Machine-learning estimates for known or invented materials (not first-principles results)

Ag2Ga2SeS3 (C2), Br on S's site by an ML model of the study of a defect (r²SCAN, against HSE06's band edges) (remark: further charges may be stable) => energy of formation of the defect with the Fermi energy at the gap centre, in the growth limit that favours it 0.77 eV
Cu2AlBSe4 (I-4), Ca_{Al} defect, under the most favorable growth conditions for the defect by ML-r²SCAN with HSE06 band edges (remark: further charges may be stable) => formation energy for EF in the middle of the band gap 0.91 eV
Mg2ZnS3 (Cc), O_{S} defect by an ML model of the study of a defect (r²SCAN, against HSE06's band edges) (remark: further charges may be stable) => energy of formation of the defect with the Fermi energy at the gap centre, in the growth limit that favours it 0.99 eV
GaAs (F-43m), Te_{As} defect, under the most favorable growth conditions for the defect by ML-r²SCAN with HSE06 band edges (remark: further charges may be stable) => formation energy for EF in the middle of the band gap 0.44 eV
SrGa2O2S2 (P-1), La_{Sr} defect, under the most favorable growth conditions for the defect by ML-r²SCAN+rVV10 with HSE06 band edges (remark: further charges may be stable) => formation energy for EF in the middle of the band gap -0.20 eV
La3GaAs4 (P-43m), Mg_{Ga} defect, under the most favorable growth conditions for the defect by ML-r²SCAN+rVV10 with HSE06 band edges (remark: further charges may be stable) => formation energy for EF in the middle of the band gap 0.38 eV
K2GeF6 (P-3m1), Al_{Ge} defect, under the most favorable growth conditions for the defect by ML-r²SCAN with HSE06 band edges (remark: further charges may be stable) => formation energy for EF in the middle of the band gap -0.69 eV
AgMg2AlSe4 (I-42m), Sc_{Mg} defect, under the most favorable growth conditions for the defect by ML-r²SCAN+rVV10 with HSE06 band edges (remark: further charges may be stable) => formation energy for EF in the middle of the band gap 1.12 eV